However they are worded, all statements below give machine-learned estimates of the named method's results, not calculations or measurements. Some random noise has been added.

The value we adopt for the ML-predicted HSE attachment energy (one extra neutral interstitial joining a neutral cluster, positive if bound) of one iron atom in an interstitial position added to a cluster of three C substituted next to a vacancy in diamond cubic Si (Fd-3m) is 2.45 eV.
The predicted separation energy per unit area (after relaxation, impurity kept on the side that minimizes the energy) for the Pd(111)-on-WC-ended ζ-Fe2N-structured W2C(110) interface carrying 9.2 atoms/nm² of sulfur (remark: not checked against measurements), using ML-predicted r²SCAN, is 1.5 J/m2.
Our ML-predicted HSE estimate of the binding energy (positive if they attract) (between neutral defects) for a copper interstitial defect paired with an aluminum monovacancy in zinc-blende AlAs (#216) is about 3.85 eV.
Evaluating the relaxed separation energy per unit area for the Ru(0001)/baryte-structured BaSO4(100) boundary decorated with magnesium impurities at 1.3e15 cm⁻² (remark: this method failed a lab check: a work of adhesion's change between two substrates) with ML-predicted r2SCAN+rVV10 gives 0.9 J/m2.
